1. MgBeS2 [I-42d, No. 122], manganese-for-magnesium substitution, in the growth that favours it most: ML-r2SCAN with HSE06 band edges (remark: further charges may be stable) formation energy at the VBM for charge state +1 -0.9 eV
2. Ba8In8O19 [Cm, No. 8], fluorine-for-oxygen substitution, in the growth that favours it most: ML-r2SCAN with HSE06 band edges (remark: further charges may be stable) formation energy at the VBM for charge state +1 -1.2 eV
3. InSiO3 [P-31m, No. 162], nitrogen-for-oxygen substitution, in the growth that favours it most: ML-r2SCAN with HSE06 band edges (remark: further charges may be stable) formation energy at the VBM for charge state +1 2.4 eV
4. Rb3ScAl2Ge4O14 [I222], interstitial H, in the growth that favours it most: ML-r2SCAN+rVV10 with HSE06 band edges (remark: further charges may be stable) formation energy at the VBM for charge state +1 -2.2 eV
5. AgGaTeSe [Cc, No. 9], antimony-for-tellurium substitution, in the growth that favours it most: ML-r2SCAN+rVV10 with HSE06 band edges (remark: further charges may be stable) formation energy at the VBM for charge state +1 1.2 eV
6. Sr3NiO4 [Cmmm, No. 65], oxygen self-interstitial, in the growth that favours it most: ML-r2SCAN with HSE06 band edges (remark: further charges may be stable) formation energy at the VBM for charge state +1 0.8 eV
7. CaMgGe [Pnma, No. 62], hydrogen at an interstitial site, in the growth that favours it most: ML-r2SCAN with HSE06 band edges (remark: further charges may be stable) formation energy at the VBM for charge state +1 1.1 eV
8. Lu5GaS9 [P-1, No. 2], hydrogen at an interstitial site, in the growth that favours it most: ML-r2SCAN with HSE06 band edges (remark: further charges may be stable) formation energy at the VBM for charge state +1 -0.2 eV
9. HgGa2S2 [P63/mmc, No. 194], mercury self-interstitial, in the growth that favours it most: ML-r2SCAN with HSE06 band edges (remark: further charges may be stable) formation energy at the VBM for charge state +1 0.7 eV
10. Sr2Si [Pnma], Cs on Sr's site, in the growth that favours it most: ML-r2SCAN with HSE06 band edges (remark: further charges may be stable) formation energy at the VBM for charge state +1 1.4 eV
11. Ag3PSe4 [Pmn21], Mg on Ag's site, in the growth that favours it most: ML-r2SCAN with HSE06 band edges (remark: further charges may be stable) formation energy at the VBM for charge state +1 0.1 eV
12. InSb2S4Cl [C2/m, No. 12], tellurium-for-antimony substitution, in the growth that favours it most: ML-r2SCAN+rVV10 with HSE06 band edges (remark: further charges may be stable) formation energy at the VBM for charge state +1 -0.8 eV
13. Zr3TiO8 [I-42m], interstitial H, in the growth that favours it most: ML-r2SCAN with HSE06 band edges (remark: further charges may be stable) formation energy at the VBM for charge state +1 -1.9 eV
14. ZnWN2 [P63/mmc], interstitial H, in the growth that favours it most: ML-r2SCAN with HSE06 band edges (remark: further charges may be stable) formation energy at the VBM for charge state +1 2.3 eV
15. C17H17ClN2O3 [P-1, No. 2], vacant nitrogen site, in the growth that favours it most: ML-r2SCAN with HSE06 band edges (remark: further charges may be stable) formation energy at the VBM for charge state +1 1.2 eV
16. ZnTaO3F [P-1], interstitial H, in the growth that favours it most: ML-r2SCAN with HSE06 band edges (remark: further charges may be stable) formation energy at the VBM for charge state +1 -2.5 eV